compound & space group & system & method & remark & result \\
\hline
film of Y(0001) on Ti-terminated tetragonal perovskite-type PbTiO3(100) & - & - & ML-r2SCAN+rVV10 & this method failed a lab check & work of separation W_sep 2.99 J/m2 \\
BaPuBr4 & No. 15 & - & ML-r2SCAN and r2SCAN+rVV10 & - & static dielectric constant 9.4 \\
LaHf3Ti2Mn2N8 & No. 1 & - & ML-HSE06 & - & predicted band-gap energy 0.21 eV \\
TeSb7 & No. 164 & - & ML-r2SCAN+rVV10 & - & heat of formation 0.01 eV/atom \\
ordered Ba0.5Sr0.5Sn & No. 63 & - & ML-r2SCAN & - & bulk elastic modulus 31.3 GPa \\
amorphous Ni58W35Hf7 oxide & - & - & ML-r2SCAN with HSE06's shift & a learned potential made the glass; this method failed a lab check & predicted Tauc band gap 4.12 eV \\
LiCeZnAs2 & No. 156 & neutral Li vacancy (V_Li), Li-rich & ML-r2SCAN & - & formation energy 1.09 eV \\
BaGeAs2(001) surface & No. 122 & from the bulk band edges & ML-r2SCAN & - & E_vac − E_VBM 4.18 eV \\
Sc6Mn5Al & Cmmm & - & ML-r2SCAN & - & predicted band-gap energy 0.00 eV \\
Pd2SnO6(001) surface & No. 10 & - & ML-r2SCAN & - & E_vac − E_VBM 7.51 eV \\
NbS4(210) surface & No. 124 & - & ML-RPBE & - & OH adsorption energy (RPBE) 0.50 eV \\
Ir2CaSn2Sb4 & No. 12 & - & ML-HSE06 & - & predicted band-gap energy 0.00 eV \\
BiMgSiTi3 & No. 11 & - & ML-HSE06 & - & predicted band-gap energy 0.00 eV \\
TiMnAu & No. 129 & - & ML-r2SCAN & - & ωp 3.32 eV \\
GaSb/In0.875Al0.125P on InP(110) & - & - & ML-HSE06 + spin-orbit coupling & this method failed a lab check & conduction band offset ΔEc (positive if lower in GaSb) -0.27 eV \\
KTaO3/SrSnO3 on K0.5Ag0.5NbO3(001) & - & - & an ML model of a dielectric-dependent hybrid + spin-orbit coupling & this method failed a lab check & valence band offset ΔEv (positive if lower in SrSnO3) 0.46 eV \\
NH4Gd(C2O4)(SO4)·H2O & No. 14 & H vacancy (V_H) & ML-HSE06 & further charges may be stable & acceptor ionization energy (0/-) 2.30 eV \\
amorphous Ga0.45Hf0.3Zn0.25O1.52 & - & - & ML-r2SCAN+rVV10 & a learned potential made the glass & Young modulus 115 GPa \\
V2AlC on InAs(001) & - & - & ML-r2SCAN & - & interfacial energy 0.64 J/m2 \\
Rh3MnBi(001) surface & No. 62 & - & an ML model of the study of adsorption in HSE06+D4 (starting from r2SCAN's structures) & - & energy of adsorption of hydrogen from D4-corrected HSE06 -0.82 eV \\
Li2UVSe4 & No. 10 & - & ML-HSE06 & - & predicted band-gap energy 0.93 eV \\
amorphous Ti-La-Zr-O (cation ratio Ti:La:Zr = 75:17:8) & - & - & ML-r2SCAN & a learned potential made the glass & DC dielectric constant 29.6 \\
H-terminated diamond(110)–MoSi2 interface & - & - & ML-r2SCAN with HSE06 band edges & this method failed a lab check & Schottky barrier Φn 4.91 eV \\
InSb (indium monoantimonide) & No. 216 & Sb diffusing interstitially, path: the easiest & ML-r2SCAN+rVV10 on a learned potential's paths & - & diffusion barrier 0.28 eV \\
V2O3 & R-3c & (01-12) surface & ML-r2SCAN & - & specific surface energy 1.36 J/m2 \\
Be7SiRh16(321) surface & No. 140 & - & ML-r2SCAN & - & specific surface energy 2.33 J/m2 \\
LaAu2(10-13) surface & No. 194 & - & ML-r2SCAN & - & specific surface energy 0.88 J/m2 \\
triclinic HfZrO4(101) [baddeleyite (-101)]/Cu2O(110) heterojunction & - & - & ML-r2SCAN+rVV10 with HSE06 band edges & - & valence band offset ΔEv (positive if lower in Cu2O) -2.46 eV \\
PdMoBe2 & P-1 & - & ML-r2SCAN & - & bulk elastic modulus 198 GPa \\
ordered GeSe0.25S0.75 & No. 2 & Co dopant on a Ge site (Co_Ge) & ML-DD-RSH-CAM & further charges may be stable & acceptor ionization energy (0/-) 1.18 eV \\
ZrCoZn & Imma & - & ML-r2SCAN & - & ωp 3.52 eV \\
Pu3Pt4Zn7 & Immm & (001) surface & ML-r2SCAN & - & WF 3.56 eV \\